| Formula | Space group | Theory | Remark | Result |
|---|---|---|---|---|
| LaZn2GeP | I4mm | ML-DFT (r2SCAN) | - | G-modulus 32.9 GPa |
| InB15As8P8 | C2 | ML-DFT (r2SCAN) | - | estimated Eg 1.02 eV |
| BiOCl (001) with a TiN (100) overlayer | - | ML-r²SCAN+rVV10 with HSE06 band edges | this method failed a lab check | electron barrier height -0.59 eV |
| Na(110) on La2SiO5(100) (X1 oxyorthosilicate structure) | - | ML-r²SCAN+rVV10 with HSE06 band edges | - | electron barrier height 1.48 eV |